Surrogate-model predictions

surrogate HSE06 gives Mg migration by the interstitial mechanism in C (space group Fd-3m) (diamond-cubic, charge 0) a migration barrier of 2.01 eV.